Formula; Space group; Case; Method; Ionisation energy [eV]
monoclinic Zn3Sr2SiF14; #15; (42-1)-oriented surface; ML-r²SCAN; 8.23
hexagonal BaNaAs; #194; (10-10)-oriented surface; ML-r2SCAN+rVV10; 2.73
orthorhombic RaLiN; #62; (013)-oriented surface; ML-r2SCAN+rVV10; 2.03
Cs4Re2O9; P21; (100) surface; ML-r2SCAN+rVV10; 4.60
tetragonal TaLaNaKO5; #129; (001)-oriented surface; ML-r²SCAN; 4.40
orthorhombic Cu2SrGeS4; #23; (010)-oriented surface; ML-r²SCAN; 5.45
tetragonal TiCe3O8; #123; (102)-oriented surface; ML-r²SCAN; 6.59
monoclinic BiSr2SbO6; #12; (111)-oriented surface; ML-r2SCAN+rVV10; 5.54